Within ML-r²SCAN, monoclinic Sc₂Al₃Ga₂ [C2/m] is found to have an optical reflectivity R at 450 nm of 55.3 %. Ac3ZrGa10TcPt3 [P-4m2] was studied in ML-r²SCAN, where its imaginary relative permittivity (2nk) at 633 nm equals 22.8. Selenium-site gold in orthorhombic Ba₄Dy₄Ag₄Se₃S₉ [Cmcm] (growth conditions most conducive to defect formation) was studied in ML-r2SCAN+rVV10 with HSE06 band edges (remark: further charges may be stable), where its formation energy at the VBM for charge state +1 equals 1.46 eV. Within ML-r2SCAN+rVV10, rhombohedral TaIn₂GeSb₄Te₆ [R3m] is found to have a bulk modulus B of 35 GPa. hexagonal CoNi [P6₃/mmc] was studied in ML-r²SCAN, where its free-carrier plasma energy without interband screening equals 7.12 eV. orthorhombic Nb₅VRu₆ [Immm] was studied in ML-r²SCAN, where its Poisson's ratio equals 0.342. CuGeTeO6 [P-421m] was studied in ML-r2SCAN+rVV10, where its bulk modulus B equals 166 GPa. Within ML-HSE06, triclinic scandium(III) telluride [P1̄] is found to have a predicted smallest direct gap including spin–orbit coupling (SOC) of 0.89 eV. Within ML-r2SCAN + SOC, tetragonal GaBAs₂ [I4̄2d] is found to have a linear-in-k valence-band spin-splitting parameter of 0.1371 eV Å. Within ML-r²SCAN, triclinic Al₁₀Zn₂Cu₃Pt₉ [P1] is found to have a solar absorptance α_s (opaque) of 36.5 %. Within ML-r2SCAN+rVV10, cubic FrCaCl₃ [Pm3̄m] is found to have a vibrational free energy F_vib at T = 600 K of -223 meV per atom. tetragonal tungsten phosphide [I4₁md] was studied in ML-r²SCAN, where its ε_2 at 0.5 eV excluding the intraband (Drude) term equals 28.7. monoclinic BaGe₂S₃ [P2₁/m] was studied in ML-r2SCAN+rVV10 and r2SCAN, where its electron-polaron mass m_pol equals 0.96 m₀. tetragonal LiY₆MnSn₁₀Pd₂ [P4/mmm] was studied in ML-r²SCAN, where its electronic density of states at the Fermi level N(E_F) equals 0.437 per eV per atom. trigonal BaNbAsO₆ [P3̄1c] was studied in ML-HSE06, where its normal-incidence reflectance below the band gap equals 0.096. Within ML-HSE06, a neutral missing tellurium atom in monoclinic Ag₂HgSiTeS₃ [Cm] is found to have a vacancy-induced change in total magnetic moment of -0.003 Bohr magnetons.